Compound  Space group  Functional  Remark  Result
melt-quenched amorphous SiAlLaOx (Si:Al:La = 78:14:8)  -  ML-HSE06  a learned potential made the glass  predicted gap with tail states 5.8 eV
PbP2O6 (102) surface  P21  an ML model of the study of adsorption in HSE06 (starting from r2SCAN's structures)  -  adsorption energy of CO by HSE06 -0.2 eV